SnAlCuSe4 (space group I-4), Ge on the Sn site (GeSn) / ML-HSE06 hybrid DFT (remark: further charges may be stable) / ε(+/0) − E_v 0.01 eV
Ba7Zr(BO3)6 (space group R-3), Bi on Ba's site / ML-r2SCAN with HSE06 band edges (remark: further charges may be stable) / ε(+/0) − E_v 3.94 eV
BaAs (space group P-62m), As vacancy / ML-HSE06 hybrid DFT (remark: further charges may be stable) / ε(+/0) − E_v 0.64 eV
Ag2CaSiSe4 (space group I222), Sr on the Ag site (SrAg) / ML-HSE06 hybrid DFT (remark: further charges may be stable) / ε(+/0) − E_v 0.78 eV
ordered Mg0.2Cd0.8S (space group R3m), Er on the Cd site (ErCd) / ML-r2SCAN+rVV10 with HSE06 band edges (remark: further charges may be stable; 4f levels left out) / ε(+/0) − E_v 2.36 eV
Mg2TaN3 (space group C2/m), interstitial H / ML-DD-RSH-CAM (remark: further charges may be stable) / ε(+/0) − E_v 2.24 eV
V2Sr2O7 (space group C2/m), Mo on the vanadium site (Mo_V) / ML-HSE06 hybrid DFT (remark: further charges may be stable) / ε(+/0) − E_v 3.81 eV
titanite-type AlCaSiO4F, Hf on the Al site (HfAl) / ML-r2SCAN with HSE06 band edges (remark: further charges may be stable) / ε(+/0) − E_v 6.23 eV
ZnGeN2 (space group Pna21), N-on-Zn antisite defect (NZn) / ML-r2SCAN with HSE06 band edges (remark: further charges may be stable) / ε(+/0) − E_v 1.68 eV
Cd5SeS4 (space group R3m), Al on Cd's site / ML-HSE06 hybrid DFT (remark: further charges may be stable) / ε(+/0) − E_v 1.67 eV
LuPO4 (space group I41/amd), Zr on the Lu site (ZrLu) / ML-HSE06 hybrid DFT (remark: further charges may be stable) / ε(+/0) − E_v 5.29 eV
InZnSbTe (space group R3m), Pr on the Zn site (PrZn) / ML-HSE06 hybrid DFT (remark: further charges may be stable; 4f levels left out) / ε(+/0) − E_v 0.99 eV
BaSi6ON8 (space group Imm2), C on the O site (CO) / ML-r2SCAN with HSE06 band edges (remark: further charges may be stable) / ε(+/0) − E_v 2.34 eV
Ta3N5 (space group Cmcm), W on Ta's site / ML-r2SCAN with HSE06 band edges (remark: further charges may be stable) / ε(+/0) − E_v 2.13 eV
Ag2InAlO4 (space group P-3m1), Sr on Ag's site / ML-HSE06 hybrid DFT (remark: further charges may be stable) / ε(+/0) − E_v 2.01 eV
ordered CdSe0.5S0.5 (space group P-4m2), F on the S site (FS) / ML-HSE06 hybrid DFT (remark: further charges may be stable) / ε(+/0) − E_v 1.76 eV